In place of calculations or measurements, all entries below give a machine-learned model's estimate of what the named method would yield. Some random noise has been added.

The interfacial work of separation (both surfaces relaxed, impurity retained by the one that binds it more strongly) for HfO2 (-111) (baddeleyite structure) coated with TiAl (101), with 10.7 boron atoms per square nanometre at the boundary (remark: not checked against measurements), according to ML-predicted r²SCAN, is 1.5 J/m2.
Method: ML-predicted r²SCAN; property: segregation energy per atom (most stable interface position minus a position inside the semiconductor); structure: nitrogen occupying one Si site at the interface of Si (110) with an overlayer of Nb3Sn (relaxed from COD 1523423) (remark: an idealized interface); value: -2.8 eV.
The ML-predicted r²SCAN interface segregation energy (referenced to the dopant inside the semiconductor, negative if the best interface site attracts it) for an interface between NiGe and Ge (111) containing substitutional arsenic (remark: an idealized interface) is about -1.0 eV.
The ML-predicted r²SCAN prediction for the bulk-to-interface transfer energy (dopant energy at the best interface site minus that in the semiconductor) of the C_i defect at the junction of Pt (fcc) and Si (100) (remark: an idealized interface) is -2.1 eV.
[ML-predicted HSE06] The complex binding energy (neutral defects, isolated defects minus complex) for As on O's site next to interstitial Mo in monoclinic ZrO2 (P21/c) is about 3.94 eV.
